Rough figures, taken from calculations and perturbed at random

| Crystal | Symmetry | Case | Functional | Remark | Result |
|---|---|---|---|---|---|
| zinc-blende GaAs | F-43m | O_As-V_As complex | approximate HSE06 | the host may rearrange around O_As–v_As(+2); O_As–v_As can rearrange into a lower defect; v_As can rearrange into a lower defect | complex binding energy with E_F at the valence band's top 0.59 eV |
| HfZrO4 | Pc | W-on-Hf substitution next to a single Zr vacancy, an ordered alloy | approximate HSE06 | some electrons of W_Hf–v_Zr(-7) may be the host's own; W_Hf–v_Zr(-7) may not be converged; some electrons of W_Hf(-3) may be the host's own; v_Zr can rearrange into a lower defect; a level of W_Hf–v_Zr may be missing | binding energy (positive if they attract) (W_Hf(-3) + v_Zr(-4) → W_Hf–v_Zr(-7)) -1.15 eV |
| beta-Ga2O3 | C2/m | substitutional Si on the Ga sublattice beside substitutional Fe on the Ga sublattice | approximate HSE06 | - | binding energy of the complex formed via Fe_Ga(0) + Si_Ga(+1) → Fe_Ga–Si_Ga(+1) 0.11 eV |
| silicon | - | C_Si-Co_i pair | approximate HSE06 | - | charge-conserving binding energy for C_Si(0) + Co_i(0) → C_Si–Co_i(0) 0.12 eV |